ML estimates.

| crystal | theory | remark | static dielectric constant |
|---|---|---|---|
| glassy Ga33As15Se52 | ML-DFT-r2SCAN | a learned potential made the glass | 11.9 |